Estimates for ideal, clean interfaces

| compound | theory | remark | result |
|---|---|---|---|
| Cmcm YGe3(021) on F-43m BeTe(110) | ML-r2SCAN+rVV10 | this method failed a lab check: work of separation | work of interfacial separation 0.84 J/m^2 |
| InGaP2(100) (P-4m2) [zincblende (110)] on top of Na2PtO2(001) (Immm) | ML-r2SCAN+rVV10 | - | work of interfacial separation 0.46 J/m^2 |
| Ti3AlC(100) (Pm-3m) on top of LaOCl(001) (P4/nmm) | ML-r2SCAN+rVV10 | this method failed a lab check: work of separation | work of interfacial separation 1.03 J/m^2 |
| TiS2(0001) (P-3m1) on top of SrAgP(10-12) (P63/mmc) | ML-r2SCAN+rVV10 | - | work of interfacial separation 1.08 J/m^2 |
| Zr5Ge3(10-10) (P63/mcm) on top of TiGa3(001) (I4/mmm) | ML-r2SCAN+rVV10 | - | work of interfacial separation 3.35 J/m^2 |
| VN(100) (Fm-3m) on top of RuB2(110) (Pmmn) | ML-r2SCAN+rVV10 | - | work of interfacial separation 1.98 J/m^2 |
| P21/m HfS3(001) on P2/c Lu2WO6(001) | ML-r2SCAN+rVV10 | - | work of interfacial separation 0.48 J/m^2 |
| PtIn2(111) (Fm-3m) on top of NbB2(0001) (P6/mmm) | ML-r2SCAN+rVV10 | - | work of interfacial separation 2.99 J/m^2 |
| LaCd(111) (Pm-3m) on top of Ta4AlC3(0001) (P63/mmc) | ML-r2SCAN+rVV10 | - | work of interfacial separation 2.79 J/m^2 |
| Zn(0001) on SiO2(110) (rutile structure) | ML-r2SCAN+rVV10 | this method failed a lab check: a work of adhesion's change between two substrates | work of separation (WoS) 0.54 J/m^2 |
| Zr3O(0001) (R-3c) on top of Nb2O5(100) (C2/c) | ML-r2SCAN+rVV10 | this method failed a lab check: work of separation | work of interfacial separation 4.91 J/m^2 |
| Fm-3m CaS(100) on I4mm Pb2ZrTiO6(100) [perovskite (110)] | ML-r2SCAN+rVV10 | - | work of interfacial separation 0.94 J/m^2 |
| FeAs2(001) (Pnnm) on top of CaMg2N2(0001) (P-3m1) | ML-r2SCAN+rVV10 | - | work of interfacial separation 1.3 J/m^2 |
| TiIr3(111) (Pm-3m) on top of CdAs2(100) (I4122) | ML-r2SCAN+rVV10 | this method failed a lab check: work of separation | work of interfacial separation 2.25 J/m^2 |
| Pt2Ge(10-10) (P-62m) on top of BAs(110) (F-43m) | ML-r2SCAN+rVV10 | this method failed a lab check: work of separation | work of interfacial separation 2.25 J/m^2 |
| Y3TaO7(100) (C2221) on top of CuAlS2(110) (I-42d) | ML-r2SCAN+rVV10 | - | work of interfacial separation 1.07 J/m^2 |
| PrH2(111) (Fm-3m) on top of LaYO3(110) (Pnma) | ML-r2SCAN+rVV10 | this method failed a lab check: work of separation | work of interfacial separation 1.02 J/m^2 |
| Ni(100) (Fm-3m) on top of ZrOS(100) (P213) | ML-r2SCAN+rVV10 | this method failed a lab check: work of separation | work of interfacial separation 2.77 J/m^2 |
| Pd13Te3(111) (Fd-3m) on top of Ti(0001) (P63/mmc) | ML-r2SCAN+rVV10 | - | work of interfacial separation 4.53 J/m^2 |
| YSi2(001) (I41/amd) on top of GaO2H(100) (Pnma) | ML-r2SCAN+rVV10 | this method failed a lab check: work of separation | work of interfacial separation 0.38 J/m^2 |
| Mo(110) (Im-3m) on top of AlAs(110) (F-43m) | ML-r2SCAN+rVV10 | this method failed a lab check: work of separation | work of interfacial separation 2.68 J/m^2 |
| TaO2(100) (P42/mnm) on top of Si(111) (Fd-3m) | ML-r2SCAN+rVV10 | this method failed a lab check: work of separation | work of interfacial separation 1.53 J/m^2 |
| TiSe(10-10) (P63/mmc) on top of ZrGe2(010) (Cmcm) | ML-r2SCAN+rVV10 | - | work of interfacial separation 1.53 J/m^2 |
| Mo3Si(100) (Pm-3n) on top of ZrO2(001) (P42/nmc) | ML-r2SCAN+rVV10 | this method failed a lab check: work of separation | work of interfacial separation 1.87 J/m^2 |
| I4/mcm Nb5Si3(100) on Pm-3m FeNi3(100) | ML-r2SCAN+rVV10 | - | work of interfacial separation 4.86 J/m^2 |
| Pnnm CaBr2(110) on Pbcn CaNb2O6(100) | ML-r2SCAN+rVV10 | - | work of interfacial separation 0.28 J/m^2 |
| I-4 ZnIn2Se4(100) on P63/mmc CuAlO2(10-10) | ML-r2SCAN+rVV10 | - | work of interfacial separation 0.64 J/m^2 |
| NbPd3(112) (I4/mmm) on top of GaF3(10-14) (R-3c) | ML-r2SCAN+rVV10 | this method failed a lab check: work of separation | work of interfacial separation 1.33 J/m^2 |
| TaAs2(10-1) (C2/m) on top of HfTe2(0001) (P-3m1) | ML-r2SCAN+rVV10 | - | work of interfacial separation 0.31 J/m^2 |
| NaInSe2(11-20) (R-3m) on top of Ca3WO6(10-1) (P21/c) | ML-r2SCAN+rVV10 | - | work of interfacial separation 1.1 J/m^2 |
| WN(10-10) (P-6m2) on top of CuInSe2(110) (I-42d) | ML-r2SCAN+rVV10 | this method failed a lab check: work of separation | work of interfacial separation 0.41 J/m^2 |
| CaI2(0001) (P-3m1) on top of AlP(111)B (F-43m) | ML-r2SCAN+rVV10 | - | work of interfacial separation 0.19 J/m^2 |